Predictions of a model fitted to DFT (not first-principles results):

- OsSbAs (Pmn21): ML-r²SCAN+rVV10 mh 0.85 m0
- ludwigite-type Ni2AlO2(BO3): ML-r²SCAN+U modulus of elasticity in shear 100 GPa
- Sn4Cr3Mn5 (Amm2): ML-DFT-r2SCAN E_form 0.02 eV/atom
- LaSc3Sb4(0001) (P3m1): ML-r²SCAN+rVV10 WF 2.89 eV
- ZrOS (P213), Cl on S's site: ML-r²SCAN with HSE06 band edges (remark: further charges may be stable) (+1/0) defect level above the top of the valence band 3.47 eV
- ZnF2(100)–CuZn(110) interface: ML-r²SCAN+rVV10 with HSE06 band edges ΦBn 1.31 eV
- In2Ti2O7(401) (C2/m), from the bulk band edges: ML-DFT-HSE06 IP 8.52 eV
- GdTaO4(001) (P2/c)/BaTiO3(100) (P4mm): ML-r²SCAN+rVV10 (remark: this method failed a lab check) W_sep 1.71 J/m^2
- ZnS (Fm-3m), Zn migration by the interstitial mechanism, charge: 2, path: the easiest: ML-r²SCAN+rVV10 on a learned potential's paths migration barrier 0.45 eV
- monolayer BiOBr in contact with HfTe2: ML-r²SCAN+rVV10 work of adhesion W_adh for rigid separation 0.20 J/m^2
- Li4Mn3Nb2AlPt2 (P63/mmc): ML-DFT-r2SCAN E_form -0.35 eV/atom
- CdP4 (P21/c), Si on P's site: ML-r²SCAN with HSE06 band edges (remark: further charges may be stable) (0/-1) defect level above the top of the valence band 0.00 eV
- KBiCl4 (P2/m): ML-r²SCAN and r²SCAN+rVV10 electronic part of the relative permittivity (εel) 3.17
- InSiSe3 (C2/m), N-for-Se substitution (N_Se): ML-r²SCAN+rVV10 with HSE06 band edges (remark: further charges may be stable) (0/-1) defect level above the top of the valence band 0.30 eV
- LaMnRhSi2 (Cm): ML-DFT-r2SCAN plasma energy ħω_p 1.88 eV
- Ru2PtGa4 (I4/mmm): ML-DFT-r2SCAN E_form -0.43 eV/atom
- Ag2CdSnSe4 (I-42m), (001) surface: ML-DFT-r2SCAN IP 5.37 eV
- GeS (Pnma), N-for-S substitution (N_S): ML-r²SCAN+rVV10 with HSE06 band edges (remark: further charges may be stable) (0/-1) defect level above the top of the valence band 0.23 eV
- AgAsO3 (C2/c): ML-DFT-HSE06 E_form -0.84 eV/atom
- film of Zr2Ni on SiGe(001): ML-DFT-r2SCAN energy per unit interface area -0.74 J/m^2
- Mg10Cd2Ge6As13P3 (C2), Al on Ge's site: ML-DFT-HSE06 (remark: further charges may be stable) (0/-1) defect level above the top of the valence band 0.05 eV
- YGeH3O5 (P2): ML-DFT-r2SCAN r2SCAN-calculated ε_inf 3.06
- NbN(001)–Au(111) interface: ML-r²SCAN+rVV10 (remark: this method failed a lab check) W_sep 1.99 J/m^2
- Mo-terminated Mo3Si(001)–Pd(001) interface: ML-r²SCAN+rVV10 (remark: this method failed a lab check) W_sep 4.51 J/m^2